At the ML-r2SCAN meta-GGA level, Ti6NbRh5 [Cmmm] shows a quasi-static Q_LSPR (−ε1/ε2) at 633 nm of 0.22. At the ML-r2SCAN meta-GGA level, Sc2RuAl3 [R-3m] shows a quasi-static Q_LSPR (−ε1/ε2) at 633 nm of 0.22. At the ML-r2SCAN meta-GGA level, Y2PdIn2 [C2/m] shows a quasi-static Q_LSPR (−ε1/ε2) at 633 nm of 0.29. At the ML-r2SCAN meta-GGA level, Cu2Ag4PdPt [C2/m] shows a quasi-static Q_LSPR (−ε1/ε2) at 633 nm of 0.62. At the ML-r2SCAN+rVV10 level, Sb2Rh3Si [P6_3/mmc] shows a quasi-static Q_LSPR (−ε1/ε2) at 633 nm of 0.07. According to ML-r2SCAN meta-GGA, LaPd4ZnSn2 [R-3m] has a quasi-static Q_LSPR (−ε1/ε2) at 633 nm of 0.76. At the ML-r2SCAN meta-GGA level, Ba2Ag4Zn3Ga [P-4m2] shows a quasi-static Q_LSPR (−ε1/ε2) at 633 nm of 0.94. According to ML-r2SCAN meta-GGA, Sc5Tl6TePt2S3 [P2/m] has a quasi-static Q_LSPR (−ε1/ε2) at 633 nm of 0.06. According to ML-r2SCAN meta-GGA, Au3In4 [C2/m] has a quasi-static Q_LSPR (−ε1/ε2) at 633 nm of 0.73. At the ML-r2SCAN meta-GGA level, Ga5Mo4Ir [P4/mmm] shows a quasi-static Q_LSPR (−ε1/ε2) at 633 nm of 0.18. According to ML-r2SCAN meta-GGA, MnCo2Ni [P4/mmm] has a quasi-static Q_LSPR (−ε1/ε2) at 633 nm of 0.08. At the ML-r2SCAN meta-GGA level, Mg3Sc8Ga9Cu2Si2Rh12 [P-4m2] shows a quasi-static Q_LSPR (−ε1/ε2) at 633 nm of 0.06. At the ML-r2SCAN+rVV10 level, CoIrSe4 [P2/m] shows a quasi-static Q_LSPR (−ε1/ε2) at 633 nm of 0.01. According to ML-r2SCAN meta-GGA, CuZnSi2 [P4/mmm] has a quasi-static Q_LSPR (−ε1/ε2) at 633 nm of 0.61. At the ML-r2SCAN meta-GGA level, Mn2Ni3Zn [P4/mmm] shows a quasi-static Q_LSPR (−ε1/ε2) at 633 nm of 0.21. At the ML-r2SCAN meta-GGA level, LaMg2Ni2 [I4/mmm] shows a quasi-static Q_LSPR (−ε1/ε2) at 633 nm of 0.36. According to ML-r2SCAN meta-GGA, Pt5AgSi [P4/mmm] has a quasi-static Q_LSPR (−ε1/ε2) at 633 nm of 0.50. According to ML-r2SCAN meta-GGA, LuZn4Ge2 [P4_2/mnm] has a quasi-static Q_LSPR (−ε1/ε2) at 633 nm of 0.06. According to ML-r2SCAN meta-GGA, Cu2PtSn [Cmcm] has a quasi-static Q_LSPR (−ε1/ε2) at 633 nm of 0.54. According to ML-r2SCAN meta-GGA, SrPtAg [Cmcm] has a quasi-static Q_LSPR (−ε1/ε2) at 633 nm of 0.17. According to ML-r2SCAN meta-GGA, Sc4SnSbO2 [P-6m2] has a quasi-static Q_LSPR (−ε1/ε2) at 633 nm of 0.11. At the ML-r2SCAN meta-GGA level, Ta2Be3Zn7Fe7Pt14 [Pmm2] shows a quasi-static Q_LSPR (−ε1/ε2) at 633 nm of 0.11. According to ML-r2SCAN meta-GGA, SmMo2Al [P4_122] has a quasi-static Q_LSPR (−ε1/ε2) at 633 nm of 0.04. According to ML-r2SCAN meta-GGA, CaAg5 [P6/mmm] has a quasi-static Q_LSPR (−ε1/ε2) at 633 nm of 2.71.